- amorphous As81Ti13Sr6 oxide: ML-DFT-HSE06 (remark: a learned potential made the glass) predicted gap with tail states 4.3 eV
- Ca<sub>3</sub>BeO<sub>4</sub> in Pmn2<sub>1</sub>, no. 31: ML-DFT-r2SCAN predicted band gap 3.9 eV
- Sr<sub>2</sub>MgBiSb in Cmc2<sub>1</sub>, no. 36, zirconium incorporated on the strontium sublattice (Zr<sub>Sr</sub>), in the growth that favours it most: ML-r2SCAN+rVV10 with HSE06 band edges (remark: further charges may be stable) formation energy with Fermi level in mid gap 1.3 eV
- P212121 As2O5(110) on R-3 Y6WO12(10-11): ML-r2SCAN+rVV10 with HSE06 band edges valence offset (film less substrate) -0.5 eV
- double-layer TaNiTe<sub>2</sub>: ML-r2SCAN+rVV10 (remark: this method failed a lab check) work of separation 0.37 J/m²
- c-BN (110) contacted by Er<sub>3</sub>Si<sub>5</sub>: ML-r2SCAN with HSE06 band edges (remark: this method failed a lab check; 4f levels left out) electron barrier 2.6 eV
- amorphous Zr57P43 oxynitride with 50% N: ML-r2SCAN with HSE06's shift (remark: a learned potential made the glass; this method failed a lab check) predicted Tauc gap 3.4 eV
- La<sub>2</sub>GdHg<sub>2</sub>PdO<sub>12</sub> in I4<sub>1</sub>md, no. 109: ML-r2SCAN+U shear modulus 35 GPa